Task: estimate the ML-r2SCAN+rVV10 result for amorphous 26.6Nb2O5-32.9WO3-32.9TiO2-7.6SiO2 (mol%) (remark: a learned potential made the glass).
Answer: energy of formation ΔE_f -2.74 eV/atom